Neural-network predictions for real and hypothetical materials (not first-principles results)

Q: What does ML-r²SCAN give for Y2TiGe3 (space group P-3m1)?
A: The reflectance (dip in reflectance) is 43.8 %.

Task: estimate the ML-r²SCAN result for La4ScMg5 (space group P4/mmm).
Answer: reflectance (dip in reflectance) 55.0 %

Task: estimate the ML-r²SCAN result for Mg4NiBi (space group C2/m).
Answer: reflectance (dip in reflectance) 57.2 %

Q: What does ML-r²SCAN give for Ta4InSiC2 (space group P-6m2)?
A: The reflectance (dip in reflectance) is 45.2 %.

Task: estimate the ML-r²SCAN result for Sm4YFeO4 (space group I4/mmm).
Answer: reflectance (dip in reflectance) 28.6 %

Task: estimate the ML-r²SCAN result for Au8InGe2 (space group C2/m).
Answer: reflectance (dip in reflectance) 65.0 %

Q: What does ML-r²SCAN give for YNi2Ge2 (space group P4/nmm)?
A: The reflectance (dip in reflectance) is 35.8 %.

Task: estimate the ML-r²SCAN result for Ca10AsP (space group Pm-3m).
Answer: reflectance (dip in reflectance) 32.1 %

Task: estimate the ML-r²SCAN result for Ba2ZnIn2 (space group Amm2).
Answer: reflectance (dip in reflectance) 43.4 %

Q: What does ML-r²SCAN give for La3Sc4Nb6In12 (space group R-3m)?
A: The reflectance (dip in reflectance) is 50.3 %.

Task: estimate the ML-r²SCAN result for HfV3C4 (space group Cmmm).
Answer: reflectance (dip in reflectance) 44.1 %

Q: What does ML-r²SCAN give for RbY3CuTe4Rh2 (space group P4mm)?
A: The reflectance (dip in reflectance) is 26.9 %.

Task: estimate the ML-r²SCAN result for InMgNiAl (space group F-43m).
Answer: reflectance (dip in reflectance) 55.6 %

Task: estimate the ML-r²SCAN result for Sr3RuAu2 (space group P4/mmm).
Answer: reflectance (dip in reflectance) 44.1 %

Task: estimate the ML-r²SCAN result for BeTaSi2Zn2 (space group P4/m).
Answer: reflectance (dip in reflectance) 46.3 %

Task: estimate the ML-r²SCAN result for Fe2CoPd9 (space group P4/mmm).
Answer: reflectance (dip in reflectance) 62.9 %

Q: What does ML-r²SCAN give for SrPt4Sn12 (space group P63/mmc)?
A: The reflectance (dip in reflectance) is 59.6 %.

Q: What does ML-r²SCAN give for Sc6CSe5 (space group C2/m)?
A: The reflectance (dip in reflectance) is 15.7 %.

Task: estimate the ML-r²SCAN result for HfSc3Co7Si6 (space group I4/mcm).
Answer: reflectance (dip in reflectance) 41.2 %

Task: estimate the ML-r²SCAN result for full-Heusler Ni2TiSn.
Answer: reflectance (dip in reflectance) 42.0 %

Q: What does ML-r²SCAN give for BaOs2Al (space group R-3m)?
A: The reflectance (dip in reflectance) is 41.3 %.

Task: estimate the ML-r²SCAN result for Au2AgZn4 (space group R-3m).
Answer: reflectance (dip in reflectance) 54.7 %

Task: estimate the ML-r²SCAN result for Ba2Bi4Cu3Ga (space group P-4m2).
Answer: reflectance (dip in reflectance) 46.1 %

Task: estimate the ML-r²SCAN+rVV10 result for stannite Cu2HgSnTe4.
Answer: reflectance (dip in reflectance) 30.9 %